Machine-learning estimates for materials that may not exist (not calculations):

Crystal, Symmetry, Method, Estimated band gap [eV]
Mg2CdS3, Cmc21, ML-G0W0 with spin-orbit coupling, 4.4